Estimates, from a fitted model

Columns: ML-estimated enthalpy of formation from the elements [eV/atom]; ML-estimated shear modulus [gigapascals]; ML-estimated Debye temperature [K]; ML-estimated elastic modulus [GPa]
Ga3Li: -0.21 30 310 74
CsSnCl0.48Br2.52: -1.40 9 138 22.9
HSeY: -1.59 58 369 138
Pt5Ti6: -0.84 64 288 174
RbAgSe2: -0.64 9 147 23.7
Zn5Pr: -0.35 45 332 115
Ag4Ca3Se3S10: -0.75 18 230 45.7
Ce5Sm: -0.06 14 137 35.9